Surrogate-model predictions

According to ML-r2SCAN+rVV10, a rhombohedral Bi3Se4 (0001)/fcc Pd (110) stack has a work of separation per unit area of 2.25 J/m2.

At the ML-r2SCAN+rVV10 level, a cubic SrHg (100)/cubic Ge (100) stack (remark: this method failed a lab check: work of separation) shows a work of separation per unit area of 2.71 J/m2.

At the ML-r2SCAN+rVV10 level, P4/mmm TiAl(110) on P63/mmc NiSb(10-10) shows a work of separation per unit area of 2.08 J/m2.

At the ML-r2SCAN+rVV10 level, a cubic CoSi2 (110)/orthorhombic La2TiO5 (001) stack (remark: this method failed a lab check: work of separation) shows a work of separation per unit area of 1.9 J/m2.

According to ML-r2SCAN+rVV10, a tetragonal NbAs (103)/tetragonal Bi2O2Se (103) stack (remark: this method failed a lab check: work of separation) has a work of separation per unit area of 1.06 J/m2.

At the ML-r2SCAN+rVV10 level, a bcc V (110)/cubic ZrRh3 (111) stack shows a work of separation per unit area of 5.72 J/m2.

According to ML-r2SCAN+rVV10, Pm-3m TiRu(110) on Pa-3 PdSb2(110) has a work of separation per unit area of 2.99 J/m2.

According to ML-r2SCAN+rVV10, a cubic Laves phase PrPt2 (111)/cubic V3Si (100) stack has a work of separation per unit area of 3.66 J/m2.

At the ML-r2SCAN+rVV10 level, a monoclinic CuAl (001)/hexagonal Sc5Si3 (10-10) stack shows a work of separation per unit area of 3.13 J/m2.

At the ML-r2SCAN+rVV10 level, an orthorhombic CaAg (010)/C15 YPt2 (111) stack shows a work of separation per unit area of 2.45 J/m2.

At the ML-r2SCAN+rVV10 level, Fm-3m PbS(100) on Pna21 BiInO3(110) shows a work of separation per unit area of 0.55 J/m2.

According to ML-r2SCAN+rVV10, a bcc W (110)/cubic ZnS (111)B stack (remark: this method failed a lab check: work of separation) has a work of separation per unit area of 2.07 J/m2.

According to ML-r2SCAN+rVV10, Fm-3m ScSe(100) on Fm-3m LuS(100) has a work of separation per unit area of 1.32 J/m2.

According to ML-r2SCAN+rVV10, a cubic Xe (111)/cubic HfO2 (111) stack has a work of separation per unit area of 0.19 J/m2.

At the ML-r2SCAN+rVV10 level, a hexagonal Hf (0001)/orthorhombic TiGe2 (010) stack shows a work of separation per unit area of 3.43 J/m2.

At the ML-r2SCAN+rVV10 level, P21/m TiS3(001) on R3c LiNbO3(11-20) shows a work of separation per unit area of 0.18 J/m2.

According to ML-r2SCAN+rVV10, a fcc Au (110)/tetragonal ScVO4 (110) stack (remark: this method failed a lab check: work of separation) has a work of separation per unit area of 0.58 J/m2.

According to ML-r2SCAN+rVV10, a D022 NbGa3 (001)/hexagonal Nd (0001) stack has a work of separation per unit area of 2.71 J/m2.

According to ML-r2SCAN+rVV10, Pmn21 Cu2HgSiSe4(010) on R-3m MgAl2Se4(0001) has a work of separation per unit area of 0.25 J/m2.

According to ML-r2SCAN+rVV10, a L10 MnPt (001)/orthorhombic Pd7Se4 (010) stack has a work of separation per unit area of 3.21 J/m2.

At the ML-r2SCAN+rVV10 level, P63/mmc Lu(0001) on F-43m CuI(110) (remark: this method failed a lab check: work of separation) shows a work of separation per unit area of 1.81 J/m2.

According to ML-r2SCAN+rVV10, an A15 Cr3Si (100)/orthorhombic YF3 (010) stack (remark: this method failed a lab check: work of separation) has a work of separation per unit area of 0.6 J/m2.

According to ML-r2SCAN+rVV10, a bcc Cr (100)/cubic PbS (100) stack (remark: this method failed a lab check: work of separation) has a work of separation per unit area of 2.46 J/m2.

According to ML-r2SCAN+rVV10, P63/mmc Ti2AlN(0001) on Pm-3m TiIr3(100) has a work of separation per unit area of 6.34 J/m2.

According to ML-r2SCAN+rVV10, Fm-3m Rh2P(110) on P42/mnm MnF2(100) (remark: this method failed a lab check: work of separation) has a work of separation per unit area of 0.55 J/m2.

According to ML-r2SCAN+rVV10, a hexagonal LaBr3 (10-10)/tetragonal TeO2 (110) stack has a work of separation per unit area of 0.5 J/m2.

At the ML-r2SCAN+rVV10 level, a cubic NiMnSb (100)/zinc-blende AlSb (100) stack (remark: this method failed a lab check: work of separation) shows a work of separation per unit area of 2.14 J/m2.

At the ML-r2SCAN+rVV10 level, a cubic Cu3Au (111)/A15 Cr3Si (100) stack shows a work of separation per unit area of 3.4 J/m2.

At the ML-r2SCAN+rVV10 level, a WC-type MoP (10-10)/C15 YPt2 (111) stack shows a work of separation per unit area of 3.13 J/m2.

According to ML-r2SCAN+rVV10, a cubic ScPt3 (111)/rhombohedral PdCoO2 (0001) stack has a work of separation per unit area of 4.72 J/m2.

According to ML-r2SCAN+rVV10, a cubic ErSb (100)/fcc Ni (100) stack has a work of separation per unit area of 2.62 J/m2.

According to ML-r2SCAN+rVV10, a hexagonal PtSn (10-11)/fcc Au (110) stack has a work of separation per unit area of 2.31 J/m2.